Be1 Cd3 Te4 (P4̄3m), N at the Te position by ML-HSE06 (remark: further charges may be stable) → (0/−) level relative to the valence band maximum 0.11 eV
O9 Sc2 Se3 (P6₃/m) by ML-r²SCAN+rVV10 → bulk modulus K 24.5 GPa
Hf4 N10 V2 Zr1 (Ama2) by ML-r2SCAN → shear modulus 97 GPa
InSb/InAs₁₋ₓSbₓ (x = 0.25) heterojunction, coherently strained to (001)-oriented InP by ML-HSE06+SOC (remark: this method failed a lab check) → conduction band offset E_c(second layer) − E_c(first layer) -0.49 eV
La2Si2O7 (Fd-3m), O migration by the vacancy mechanism, charge: -2, path: the easiest by ML-r²SCAN on a learned potential's paths → migration barrier E_m 0.61 eV
C2 Ce1 Ta1(0001) (R3̄m) by ML-RPBE → C adsorption energy (RPBE) 2.46 eV
Nb3 Ta13(001) (Amm2) by an ML model of the study of adsorption in HSE06+D4 (starting from r²SCAN's structures) → H* adsorption energy ΔE_ads (hybrid DFT, HSE06+D4) -1.22 eV
a-Mg₀.₇₄Si₀.₁₈Zn₀.₀₈Ox by ML-r²SCAN+rVV10 (remark: a learned potential made the glass) → formation energy per atom -2.85 eV atom⁻¹
P3 Pt2 Zr8(010) (C2/m) by ML-r²SCAN+rVV10 → workfunction 3.70 eV
Cl13 Cs2 In1 Pb3 Rb2 (P1̄) by ML-r²SCAN+rVV10 → estimated E_gap 3.15 eV
a-P-Ge-B-O-N (cation ratio P:Ge:B = 38:32:30, N/(N+O) = 0.11) by ML-r2SCAN (remark: a learned potential made the glass) → static dielectric constant ε_0 5.37
a-Sb–Se–S (22 at.% Sb, 54 at.% Se and 24 at.% S) by ML-r²SCAN+rVV10 (remark: a learned potential made the glass) → ρ 4.36 g cm⁻³
Co4 Ge2 Sn4 Y1 (I4̄2m) by ML-r2SCAN → formation energy per atom -0.18 eV atom⁻¹
Y6AuBi2 (P-62m), (11-21) surface by ML-r²SCAN+rVV10 → workfunction 3.34 eV
Co4Si3Ge (R3) by ML-r2SCAN → bulk modulus K 223 GPa
In₀.₀₆₂₅Al₀.₈₁₂₅Ga₀.₁₂₅As/InP heterojunction, coherently strained to (110)-oriented InP by ML-HSE06+SOC (remark: this method failed a lab check) → conduction band offset E_c(second layer) − E_c(first layer) -0.46 eV
Au2 Ca8 Cu4 Ir2 P1 (P2/m) by ML-r2SCAN → plasma frequency ω_p 2.72 eV
Ba4 Cu1 In3 (P4/mmm) by ML-r2SCAN → plasma frequency ω_p 3.67 eV
NbRh₃ deposited on Si(001), with interfacial Sc by ML-r2SCAN → γ_int -1.01 J m-2
crystalline Ta₃NbN₄–Al₂O₃ interface, with 2 O/nm² at the interface by ML-r2SCAN (remark: a learned potential made the glass) → unrelaxed work of separation 3.00 J m-2
La(111) on V2O5(001) (shcherbinaite structure) by ML-r²SCAN+rVV10 with HSE06 band edges → n-type Schottky barrier height 0.42 eV
a-Bi–Nb–Si–Se (36 at.% Bi, 21 at.% Nb, 24 at.% Si and 19 at.% Se) by ML-r²SCAN+rVV10 (remark: a learned potential made the glass) → ρ 6.69 g cm⁻³
Pd1 S2 (Pbca), F at the S position, in the growth that favours it most by ML-r²SCAN+rVV10 with HSE06 band edges (remark: further charges may be stable) → formation energy with the Fermi level at midgap 1.27 eV
FeMnPt2 (P4/mmm), (111) surface by ML-BEEF-vdW, on RPBE's structures → ΔE_ads of N* (DFT, BEEF-vdW) 0.35 eV
Ga1 N5 Sr6 (P6₃/mcm) by ML-r2SCAN → average linear thermal expansivity at T = 300 K 11.8 ppm/°C
Ca1 Cl8 Rb6 (Fm3̄m) by ML-r²SCAN+rVV10 → estimated E_gap 5.55 eV
KBr(110) with a Ni(111) overlayer by ML-r²SCAN+rVV10 with HSE06 band edges → n-type Schottky barrier height 2.10 eV
Cu2 F16 Ge1 Ti2 (C2/m) by ML-r²SCAN and r²SCAN+rVV10 → high-frequency dielectric constant ε_∞ 2.59
Ta₂B(101) with an Ag(001) overlayer by ML-r²SCAN+rVV10 (remark: this method failed a lab check) → reversible work per unit area to separate the interface into two free surfaces 2.90 J m-2
Na₂La₂O₄Cl₈·3H₂O (C2) by ML-r2SCAN → high-frequency dielectric constant ε_∞ 2.78
Cs2SnP4PtO16 (C2/m) by ML-HSE06 → estimated E_gap 2.84 eV
solid solution of lead in rhodium at a temperature of 750 K by ML-r2SCAN → free energy of grain boundary segregation -0.87 eV